These calculated values have been blurred a little, so none is exact

Compound, Symmetry, Case, Functional, Result
2H-MoS2, P6_3/mmc, nitrogen-hydrogen pair (N_S–H_i), approximate HSE06, binding energy (positive if they attract) (Fermi level at the conduction band's bottom) 2.33 eV
AlN, -, nitrogen-nitrogen pair (N_i–N_i), approximate HSE06, binding energy (positive if they attract) (Fermi level at the valence band's top) 0.75 eV